According to ML-r2SCAN+rVV10, a-Al0.53Si0.34Sr0.13O1.089N0.344 (remark: a learned potential made the glass) has a density of 3.15 g/cm³.
According to ML-r2SCAN+rVV10, a-Zr0.51Si0.49O0.138N1.241 (remark: a learned potential made the glass) has a density of 4.51 g/cm³.
At the ML-r2SCAN+rVV10 level, amorphous Zr54Si23Pb18Hf5 oxide (remark: a learned potential made the glass) shows a density of 5.53 g/cm³.
At the ML-r2SCAN+rVV10 level, amorphous Al60Y20Si20 oxynitride with 32% N (remark: a learned potential made the glass) shows a density of 3.55 g/cm³.
According to ML-r2SCAN+rVV10, a-Sc0.74Al0.23Si0.03O1.14N0.25 (remark: a learned potential made the glass) has a density of 3.65 g/cm³.
At the ML-r2SCAN+rVV10 level, a-(Ta2O5)0.461(Bi2O3)0.243(WO3)0.261(Nb2O5)0.035 (remark: a learned potential made the glass) shows a density of 7.47 g/cm³.
According to ML-r2SCAN+rVV10, a-(In2O3)0.307(SnO2)0.379(ZnO)0.314 (remark: a learned potential made the glass) has a density of 6.59 g/cm³.
At the ML-r2SCAN+rVV10 level, amorphous S36Zn17Se37Te10 (remark: a learned potential made the glass) shows a density of 3.92 g/cm³.
At the ML-r2SCAN+rVV10 level, a-(P2O5)0.487(Ga2O3)0.222(GeO2)0.291 (remark: a learned potential made the glass) shows a density of 3.12 g/cm³.
At the ML-r2SCAN+rVV10 level, amorphous Te76Si16Lu8 oxynitride with 41% N (remark: a learned potential made the glass) shows a density of 5.29 g/cm³.
At the ML-DFT-r2SCAN level, Hf64Ni26W10 metallic glass (at.%) (remark: a learned potential made the glass) shows a density of 13.69 g/cm³.
At the ML-r2SCAN+rVV10 level, amorphous Sb22Ge13Te65 (remark: a learned potential made the glass) shows a density of 5.72 g/cm³.
According to ML-r2SCAN+rVV10, a-(GeO2)0.904(SiO2)0.081(La2O3)0.015 (remark: a learned potential made the glass) has a density of 3.64 g/cm³.
According to ML-r2SCAN+rVV10, a-Si0.82La0.18O1.273N0.424 (remark: a learned potential made the glass) has a density of 3.39 g/cm³.
According to ML-r2SCAN+rVV10, amorphous Al65Fe23Sr12 oxide (remark: a learned potential made the glass) has a density of 3.69 g/cm³.
At the ML-r2SCAN+rVV10 level, a-(SiO2)0.901(P2O5)0.077(B2O3)0.022 (remark: a learned potential made the glass) shows a density of 2.24 g/cm³.
At the ML-r2SCAN+rVV10 level, a-Ge4Te81S15 (at.%) (remark: a learned potential made the glass) shows a density of 5.31 g/cm³.
According to ML-r2SCAN+rVV10, a-(Ta2O5)0.55(Al2O3)0.29(B2O3)0.16 (remark: a learned potential made the glass) has a density of 5.87 g/cm³.
At the ML-r2SCAN+rVV10 level, a-(SiO2)0.617(Al2O3)0.13(B2O3)0.105(MgO)0.148 (remark: a learned potential made the glass) shows a density of 2.40 g/cm³.
According to ML-DFT-r2SCAN, Mo79Co15Li6 metallic glass (at.%) (remark: a learned potential made the glass) has a density of 9.45 g/cm³.
At the ML-r2SCAN+rVV10 level, a-Si0.56Y0.25Al0.19O1.65N0.087 (remark: a learned potential made the glass) shows a density of 3.28 g/cm³.
According to ML-r2SCAN+rVV10, a-Ge30As38Te32 (at.%) (remark: a learned potential made the glass) has a density of 5.18 g/cm³.
According to ML-r2SCAN+rVV10, a-(HfO2)0.54(MgO)0.27(ZrO2)0.19 (remark: a learned potential made the glass) has a density of 7.44 g/cm³.
According to ML-r2SCAN+rVV10, amorphous Y65Si24Al11 oxide (remark: a learned potential made the glass) has a density of 4.43 g/cm³.
According to ML-r2SCAN+rVV10, a-As37Se34S29 (at.%) (remark: a learned potential made the glass) has a density of 3.79 g/cm³.
According to ML-r2SCAN+rVV10, a-(K2O)0.345(Ga2O3)0.336(SiO2)0.319 (remark: a learned potential made the glass) has a density of 3.27 g/cm³.
According to ML-r2SCAN+rVV10, amorphous In72Hf20Sn8 oxide (remark: a learned potential made the glass) has a density of 7.41 g/cm³.
According to ML-r2SCAN+rVV10, a-(Nb2O5)0.75(Al2O3)0.17(P2O5)0.08 (remark: a learned potential made the glass) has a density of 3.89 g/cm³.
According to ML-r2SCAN+rVV10, amorphous Ge34Si32Ba28Ni6 oxide (remark: a learned potential made the glass) has a density of 4.11 g/cm³.
At the ML-r2SCAN+rVV10 level, amorphous Zr43W29Ta28 oxide (remark: a learned potential made the glass) shows a density of 6.17 g/cm³.
According to ML-r2SCAN+rVV10, a-(TeO2)0.53(ZrO2)0.47 (remark: a learned potential made the glass) has a density of 5.29 g/cm³.
At the ML-DFT-r2SCAN level, Fe42Ta16Co11B31 metallic glass (at.%) (remark: a learned potential made the glass) shows a density of 9.77 g/cm³.